Surrogate-model predictions

orthorhombic Sb2Se3(100) grown on tetragonal BaMoO4(001) was studied in surrogate r²SCAN+rVV10, where its work of separation equals 0.26 J/m².

Within surrogate r²SCAN+rVV10, I41/amd Sn(110) on R-3m RbHoS2(11-20) (remark: this method failed a lab check: work of separation) is found to have a work of separation of 0.66 J/m².

Within surrogate r²SCAN+rVV10, Fm-3m Ca(111) on I4/mmm WSi2(110) is found to have a work of separation of 2.29 J/m².

Within surrogate r²SCAN+rVV10, cubic CsHgF3(110) grown on orthorhombic Ba2ZnAs2(010) is found to have a work of separation of 1.55 J/m².

body-centered cubic W(100) grown on ε-Cu15Si4(100) was studied in surrogate r²SCAN+rVV10, where its work of separation equals 4.54 J/m².

Within surrogate r²SCAN+rVV10, body-centered cubic W(111) grown on cubic LaPt2(100) is found to have a work of separation of 3.51 J/m².

P2/c GdTaO4(11-1) on Immm Sr2PdO3(101) was studied in surrogate r²SCAN+rVV10, where its work of separation equals 0.86 J/m².

Within surrogate r²SCAN+rVV10, cubic CoSi2(110) grown on cubic LaRu2(100) is found to have a work of separation of 3.55 J/m².

Within surrogate r²SCAN+rVV10, Pm-3m YB6(110) on Amm2 BaTiO3(010) (remark: this method failed a lab check: work of separation) is found to have a work of separation of 1.99 J/m².

tetragonal NbRu(101) grown on NaCl-type NaI(110) was studied in surrogate r²SCAN+rVV10 (remark: this method failed a lab check: work of separation), where its work of separation equals 0.96 J/m².

rhombohedral MoB2(01-12) grown on tetragonal NbRu(111) was studied in surrogate r²SCAN+rVV10, where its work of separation equals 4.36 J/m².

Within surrogate r²SCAN+rVV10, cubic AuZn(110) grown on tetragonal TaRu(110) is found to have a work of separation of 3.77 J/m².

trigonal Ti3O(0001) grown on NaCl-type InTe(100) was studied in surrogate r²SCAN+rVV10, where its work of separation equals 2.5 J/m².

orthorhombic Cs2Se3(010) grown on cubic NaCl(110) was studied in surrogate r²SCAN+rVV10, where its work of separation equals 0.26 J/m².

cubic Ir(110) grown on hexagonal SrCuAs(0001) was studied in surrogate r²SCAN+rVV10 (remark: this method failed a lab check: work of separation), where its work of separation equals 1.69 J/m².

P63/m Nb3Se4(10-10) on Pm-3m SmRh(110) was studied in surrogate r²SCAN+rVV10, where its work of separation equals 2 J/m².

tetragonal AgInSe2(110) grown on cubic BaSnO3(110) was studied in surrogate r²SCAN+rVV10, where its work of separation equals 1.24 J/m².

Fm-3m Ag(110) on Immm K2PtS2(001) was studied in surrogate r²SCAN+rVV10 (remark: this method failed a lab check: work of separation), where its work of separation equals 0.35 J/m².

Within surrogate r²SCAN+rVV10, Pm-3m HfRu(110) on Fm-3m Xe(110) (remark: this method failed a lab check: work of separation) is found to have a work of separation of 0.18 J/m².

Cmcm Zr3AlN(021) on Pm-3m TbMg(100) was studied in surrogate r²SCAN+rVV10, where its work of separation equals 2.74 J/m².

Within surrogate r²SCAN+rVV10, tetragonal MoSi2(001) grown on trigonal MgI2(01-11) (remark: this method failed a lab check: work of separation) is found to have a work of separation of 0.47 J/m².

Within surrogate r²SCAN+rVV10, rhombohedral Sb(0001) grown on hexagonal SrAg5(0001) is found to have a work of separation of 1.03 J/m².

Within surrogate r²SCAN+rVV10, orthorhombic HfGeTe4(010) grown on α-Li3N(10-10) is found to have a work of separation of 0.4 J/m².

Immm Nb3B4(001) on C2/c ZnSiO3(100) was studied in surrogate r²SCAN+rVV10 (remark: this method failed a lab check: work of separation), where its work of separation equals 2.25 J/m².